Approximate values: calculated results with some random noise added.

Approximate r²SCAN | Mn in place of Al or In at the interface of In0.5Al0.5As on InP(001) (1.43×10¹⁴ per cm²) | segregation energy (from the interior of In0.5Al0.5As) | -0.03 eV
The approximate r²SCAN functional places the segregation energy (from the interior of GaAs) for interfacial As-site Se in the In₀.₂₅Ga₀.₇₅As/GaAs(001) heterostructure (areal density 0.78 × 10¹⁴ cm⁻²) at about -0.15 eV.
Note that the approximate r²SCAN segregation energy (from the interior of In0.5Ga0.5As) for interfacial Zn occupying Ga or In lattice sites in the In₀.₅Ga₀.₅As/InP(001) heterostructure (areal density 0.72 × 10¹⁴ cm⁻²) is about 0.0 eV.
With exchange and correlation described by approximate r²SCAN, the segregation energy (from the interior of In0.5Al0.5As) for In₀.₅Al₀.₅As on In₀.₅Ga₀.₅As(001) with F incorporated interstitially at the interface (areal density 0.72 × 10¹⁴ cm⁻²) is -0.12 eV.
Note that the approximate HSE06 segregation energy (from the interior of In0.5Ga0.5P) for Se in place of As or P at the interface of In0.5Ga0.5P on GaAs(001) (1.56×10¹⁴ per cm²) is about 0.0 eV.
The approximate r²SCAN segregation energy (from the interior of In0.5Al0.5As) for substitutional Cd on the Al, Ga or In site at the In₀.₅Al₀.₅As/In₀.₅Ga₀.₅As(001) heterointerface (areal density 1.44 × 10¹⁴ cm⁻²) is about -0.1 eV.
Turning to interfacial Mg occupying Al or Ga lattice sites in the AlAs/GaAs(001) heterostructure (areal density 1.56 × 10¹⁴ cm⁻²), the approximate r²SCAN segregation energy (from the interior of AlAs) amounts to about -0.1 eV.
The approximate r²SCAN number for the segregation energy (from the interior of In0.5Al0.5P) of Si in place of Al, Ga or In at the interface of In0.5Al0.5P on In0.5Ga0.5P(001) (1.55×10¹⁴ per cm²) is about -0.21 eV.
For the segregation energy (from the interior of Si0.75Ge0.25) of Pb_Ge or Pb_Si at the Si₀.₇₅Ge₀.₂₅/Si(110) interface (areal density 1.19 × 10¹⁴ cm⁻²) (remark: the alloy is an ordered stand-in), approximate r²SCAN yields about 0.00 eV.
According to approximate r²SCAN, the segregation energy (from the interior of Al0.5Ga0.5As) for interfacial Mg occupying Al or Ga lattice sites in the Al₀.₅Ga₀.₅As/GaAs(001) heterostructure (areal density 1.56 × 10¹⁴ cm⁻²) equals -0.01 eV.
Our approximate r²SCAN estimate of the segregation energy (from the interior of Ge) for a substitutional S impurity (Ge or Si site) at the Ge-on-Si(001) interface (areal density 0.84 × 10¹⁴ cm⁻²) is about -0.17 eV.
In the approximate r²SCAN description of interfacial Zn occupying Al or Ga lattice sites in the Al₀.₂₅Ga₀.₇₅As/GaAs(001) heterostructure (areal density 0.78 × 10¹⁴ cm⁻²), the segregation energy (from the interior of GaAs) is 0.03 eV.
For a system consisting of Se in place of As or P at the interface of In0.5Ga0.5P on GaAs(001) (0.78×10¹⁴ per cm²), the approximate r²SCAN segregation energy (from the interior of GaAs) is about -0.18 eV.
In approximate r²SCAN, the segregation energy (from the interior of Ge) associated with O_i at the Ge/Si(110) heterointerface (areal density 0.8 × 10¹⁴ cm⁻²) is about -1.55 eV.
